Predictions of a model fitted to DFT for possibly hypothetical materials (not first-principles results).

We ran ML-r²SCAN with HSE06 band edges on Co_Ca in CaO2Sr (I41/amd) (remark: further charges may be stable) and found that its trap depth E_c − E_t (+/0) is 3.34 eV.
When Sr2PmTaO6 (I4/m) is calculated with ML-r²SCAN shifted to the HSE06 gap, the direct absorption onset at α = 1 μm⁻¹ is 5.63 eV.
We ran ML-r²SCAN+rVV10 shifted to the HSE06 gap on C15H10IFO3S (P-1) and found that its maximum theoretical PV efficiency for a 0.5-micrometer-thick absorber (direct absorption only) is 0.0 %.
We ran ML-r2SCAN on AlCo2Zn6 (C2/m) and found that its Im ε_inter at ħω = 5 eV is 8.18.
We ran ML-r2SCAN on BaO6S2Sr (C2/c) and found that its gap to the next-higher conduction band is 0.03 eV.
When AsF6K2Li (Fm-3m) is calculated with ML-r²SCAN+U and HSE06, the centre of the most intense infrared absorption band is 303 cm-1.
When In4TiV (P4/mmm) is calculated with ML-r2SCAN, the spin polarisation of the current is -11 %.
We ran ML-r2SCAN on LaNi3C (C2/m) and found that its average acoustic velocity is 2.72 km/s.
We ran ML-r2SCAN on Y3TiGa12 (P4/mmm) and found that its Im ε_inter at ħω = 1.5 eV is 36.0.
We ran ML-r²SCAN+U on Ti19MnFe8Hg3O46 (P-4m2) and found that its conduction-band effective mass parallel to the ab plane is 2.44 mₑ.
When BiCoNb (I4/mmm) is calculated with ML-r2SCAN, the Im ε_inter at ħω = 5 eV is 10.3.
When cubic NaCl(100) on monoclinic Ga2O3(100), lattice match 2 is calculated with ML-r²SCAN+rVV10 with HSE06 band edges, the conduction-band offset (NaCl minus Ga2O3) is 2.62 eV.
When Ga4Hg2S6SeTe (P21/c) is calculated with ML-r²SCAN+rVV10, the constant-volume specific heat capacity at 298 K is 0.297 kJ/(kg K).
When Ba3ZnGa4Pt4 (Cmm2) is calculated with ML-r2SCAN, the R at λ = 650 nm is 57.7 %.
When MgMoN2 (R-3m) is calculated with ML-r2SCAN, the volume is 9.75 Å³/atom.
When Ba4La5Tb (P4/mmm) is calculated with ML-r2SCAN, the S-wave velocity V_S is 1.39 km/s.
We ran ML-r²SCAN+rVV10 on Tl(0001) bonded to N-ended Ta2N(−12−11) (ε-Fe2N type) (remark: this method failed a lab check) and found that its interfacial work of adhesion (bounded above by 2γ of the metal) is 0.92 J m⁻².
When CuS2Sn (P2/m) is calculated with ML-r²SCAN+rVV10, the Im ε_inter at ħω = 0.75 eV is 6.7.
When Mg6N9PSb2 (P1) is calculated with ML-r²SCAN+rVV10, the crystallographic density D_x is 4.27 g/cm³.
We ran ML-r²SCAN+rVV10 on Ca2O4Si (Fddd) (at 300 K) and found that its median v_g of heat-carrying phonons is 3.79 km/s.
When Ir(111) bonded to Si3N4(10−10) (β-silicon nitride structure) is calculated with ML-r²SCAN+rVV10 (remark: this method failed a lab check), the interfacial work of adhesion (bounded above by 2γ of the metal) is 2.42 J m⁻².
We ran ML-r²SCAN+rVV10 and r²SCAN on As4Hf7Se25 (Fmm2) and found that its max. thickness-shear k² is 1.6 %.
When CsK2O5RbSb2 (Cm) is calculated with ML-r²SCAN + SOC, the VB spin splitting is 0.00 meV.
We ran ML-r²SCAN+rVV10 on cubic K(110) covered by cubic CoAl(110) and found that its CPD is 2.63 eV.